Surrogate-model predictions

We ran ML-predicted r²SCAN+rVV10 on the YZn (110)/ScSb (100) interface and found that its work of interfacial separation is 1.66 J/m².
When the YCu5 (10-10)/NiTe2 (0001) interface is calculated with ML-predicted r²SCAN+rVV10, the work of interfacial separation is 2.05 J/m².
We ran ML-predicted r²SCAN+rVV10 on the Cu3Au (111)/ZnV2O6 (001) interface (remark: this method failed a lab check: work of separation) and found that its work of interfacial separation is 0.9 J/m².
We ran ML-predicted r²SCAN+rVV10 on a Zr (0001) coating on Sc-terminated ScB2 (11−21) (aluminium diboride type) (remark: this method has passed no lab check, and failed one on pairs that react) and found that its work of separation (WoS) is 2.77 J/m².
We ran ML-predicted r²SCAN+rVV10 on Im-3m Mo(110) on P-6m2 GaSe(0001) (remark: this method failed a lab check: work of separation) and found that its work of interfacial separation is 1.23 J/m².
When the V2AlC (0001)/NbAs (001) interface is calculated with ML-predicted r²SCAN+rVV10, the work of interfacial separation is 4.88 J/m².
When the RbSmSe2 (10-14)/B2O3 (01-11) interface is calculated with ML-predicted r²SCAN+rVV10, the work of interfacial separation is 0.46 J/m².
When P63/mmc Nb2GaC(0001) on P63/mmc Be(0001) is calculated with ML-predicted r²SCAN+rVV10, the work of interfacial separation is 4.58 J/m².
When the NiSi2 (110)/MoO3 (100) interface is calculated with ML-predicted r²SCAN+rVV10 (remark: this method failed a lab check: work of separation), the work of interfacial separation is 1.48 J/m².
When Pm-3m HfRu(111) on P-3m1 Ta2C(0001) is calculated with ML-predicted r²SCAN+rVV10, the work of interfacial separation is 5.01 J/m².
We ran ML-predicted r²SCAN+rVV10 on P63/mmc CrSb(10-10) on Cmcm BaPdS2(110) (remark: this method failed a lab check: work of separation) and found that its work of interfacial separation is 0.79 J/m².
When the Ni3P (101)/Mg4Nb2O9 (0001) interface is calculated with ML-predicted r²SCAN+rVV10 (remark: this method failed a lab check: work of separation), the work of interfacial separation is 1.12 J/m².
We ran ML-predicted r²SCAN+rVV10 on the NbC (100)/TbHg (111) interface and found that its work of interfacial separation is 2.22 J/m².
When the TaB (111)/TaRu (110) interface is calculated with ML-predicted r²SCAN+rVV10, the work of interfacial separation is 5.31 J/m².
When P-3m1 HfS2(0001) on P-4m2 CdZnTe2(100) [zincblende (110)] is calculated with ML-predicted r²SCAN+rVV10, the work of interfacial separation is 0.21 J/m².
When the PdTe (0001)/monoclinic BiVO4 (010) interface is calculated with ML-predicted r²SCAN+rVV10 (remark: this method failed a lab check: work of separation), the work of interfacial separation is 0.74 J/m².
When the ZrGeO4 (001)/SrIn2P2 (0001) interface is calculated with ML-predicted r²SCAN+rVV10, the work of interfacial separation is 1.25 J/m².
We ran ML-predicted r²SCAN+rVV10 on the OsSb2 (010)/BiNbO4 (010) interface and found that its work of interfacial separation is 0.71 J/m².
We ran ML-predicted r²SCAN+rVV10 on the ZrSi2 (001)/BeSe (110) interface (remark: this method failed a lab check: work of separation) and found that its work of interfacial separation is 0.62 J/m².
When the ThOSe (001)/SnTe (100) interface is calculated with ML-predicted r²SCAN+rVV10, the work of interfacial separation is 0.32 J/m².
When the Ti2GaN (0001)/As2Te3 (201) interface is calculated with ML-predicted r²SCAN+rVV10 (remark: this method failed a lab check: work of separation), the work of interfacial separation is 3.35 J/m².
We ran ML-predicted r²SCAN+rVV10 on the V (110)/SrZn2As2 (0001) interface (remark: this method failed a lab check: work of separation) and found that its work of interfacial separation is 2.52 J/m².
When Pnma Cr3C(001) on Fm-3m TaC(100) is calculated with ML-predicted r²SCAN+rVV10, the work of interfacial separation is 4.22 J/m².
We ran ML-predicted r²SCAN+rVV10 on the PdCoO2 (0001)/Nb5N6 (10-10) interface and found that its work of interfacial separation is 4.61 J/m².
When the Cu3Sn (001)/Ti2N (111) interface is calculated with ML-predicted r²SCAN+rVV10, the work of interfacial separation is 2.95 J/m².
When the Nb (111)/AlGaAs2 (001) [zincblende (100)] interface is calculated with ML-predicted r²SCAN+rVV10 (remark: this method failed a lab check: work of separation), the work of interfacial separation is 3.32 J/m².
We ran ML-predicted r²SCAN+rVV10 on the Ti6O (0001)/YPt3 (111) interface and found that its work of interfacial separation is 5.11 J/m².
When the MoB2 (10-14)/Ag2F (01-11) interface is calculated with ML-predicted r²SCAN+rVV10, the work of interfacial separation is 1.91 J/m².
We ran ML-predicted r²SCAN+rVV10 on the Co2MnGe (110)/CuAu3 (111) interface and found that its work of interfacial separation is 2.84 J/m².
We ran ML-predicted r²SCAN+rVV10 on Immm CsS(101) on P63mc GaN(11-20) and found that its work of interfacial separation is 0.53 J/m².
We ran ML-predicted r²SCAN+rVV10 on the SiS2 (100)/AlN (11-20) interface and found that its work of interfacial separation is 0.44 J/m².
When the Hf (10-10)/SnO2 (101) interface is calculated with ML-predicted r²SCAN+rVV10 (remark: this method failed a lab check: work of separation), the work of interfacial separation is 6.01 J/m².